Approximate values: calculated results with some random noise added.

For lanthanum substituting for hafnium next to yttrium substituting for hafnium in HfSiO4 (I41/amd), approximate r²SCAN gives the binding energy (positive if they attract) (La_Hf(+1) + Y_Hf(-1) → La_Hf–Y_Hf(0)) as 0.46 eV.
Using approximate PBE0, we find that the binding energy (positive if they attract) (F_O(+1) + Mg_Hf(0) → F_O–Mg_Hf(+1)) for fluorine substituting for oxygen next to magnesium substituting for hafnium in o-HfO2 (Pca21) (remark: the host may rearrange around F_O–Mg_Hf(+1); the host may rearrange around Mg_Hf(0)) is about 0.55 eV.
For a system consisting of titanium substituting for magnesium next to a hydrogen interstitial in MgO, the approximate PBE0 binding energy (positive if they attract) (Ti_Mg(+2) + H_i(+1) → Ti_Mg–H_i(+3)) is about -0.9 eV.
The approximate HSE result for the binding energy (positive if they attract) (S_Ge(+1) + Sn_Ge(0) → S_Ge–Sn_Ge(+1)) of a substitutional sulfur impurity next to a substitutional tin impurity in Ge is about -0.15 eV.
The value we adopt for the approximate PBE0 binding energy (positive if they attract) (Na_Ca(0) + Na_Ca(0) → Na_Ca–Na_Ca(0)) of sodium substituting for calcium next to sodium substituting for calcium in alpha-CaF2 is 0.20 eV.
We consider oxygen on the nitrogen site next to oxygen on the nitrogen site in Si2N2O (Cmc21) (remark: the host may rearrange around O_N–O_N(0)), for which the approximate PBE0 binding energy (positive if they attract) (O_N(-1) + O_N(+1) → O_N–O_N(0)) is 2.14 eV.
Checked the approximate HSE binding energy (positive if they attract) (Fermi level at mid-gap) for C on N's site next to P on Si's site in beta-Si3N4 (P63/m) and got 1.62 eV.
For the binding energy (positive if they attract) (Fermi level at the valence band's top) for germanium substituting for gallium next to a hydrogen interstitial in GaN, the approximate HSE value is -0.35 eV.
The binding energy (positive if they attract) (Be_Ga(-1) + Mg_Ga(-1) → Be_Ga–Mg_Ga(-2)) for beryllium substituting for gallium next to magnesium substituting for gallium in GaN, according to approximate r²SCAN, is about -0.4 eV.
For C on N's site next to Ca on Al's site in wurtzite AlN (P63mc), we find the approximate r²SCAN binding energy (positive if they attract) (C_N(-1) + Ca_Al(-1) → C_N–Ca_Al(-2)) to be -0.89 eV.
Approximate r²SCAN binding energy (positive if they attract) (La_Hf(-1) + Si_Hf(-2) → La_Hf–Si_Hf(-3)) for lanthanum substituting for hafnium next to silicon substituting for hafnium in ferroelectric orthorhombic HfO2 (remark: some electrons of La_Hf–Si_Hf(-3) may be the host's own): about 0.1 eV.
The binding energy (positive if they attract) (Mg_Ga(-1) + v_P(+1) → Mg_Ga–v_P(0)) obtained with approximate HSE for magnesium substituting for gallium next to the phosphorus vacancy in GaP (remark: v_P can rearrange into a lower defect) is about 1.51 eV.
Approximate r²SCAN puts the binding energy (positive if they attract) (Al_Ge(-1) + v_O(+2) → Al_Ge–v_O(+1)) for aluminum substituting for germanium next to the oxygen vacancy in α-quartz GeO2 (P3121) at about 1.68 eV.
Density functional theory with approximate HSE puts the binding energy (positive if they attract) (Y_Hf(-1) + v_O(+2) → Y_Hf–v_O(+1)) for yttrium substituting for hafnium next to the oxygen vacancy in monoclinic HfO2 at 0.46 eV.
At the approximate HSE level, the binding energy (positive if they attract) (Lu_Hf(-1) + v_O(+1) → Lu_Hf–v_O(0)) for Lu on Hf's site next to a vacancy of O in monoclinic HfO2 (P21/c) is about 0.03 eV.
The short answer is that the approximate r²SCAN binding energy (positive if they attract) (Li_Ga(0) + Zn_Ga(-1) → Li_Ga–Zn_Ga(-1)) for lithium substituting for gallium next to zinc substituting for gallium in GaN is about 0.11 eV.
